Predictions of a model fitted to DFT for materials that may not exist (not first-principles results).

crystal & symmetry & system & theory & remark & formation energy with Fermi level at valence band top (charge -1) [eV] \\
\hline
rhombohedral CaSi(AlO$_{3}$)$_{2}$ & R-3 & N-for-O substitution (N$_\text{O}$), in the growth regime where the defect forms most readily & ML-r²SCAN with HSE06 band edges & further charges may be stable & 5.70 \\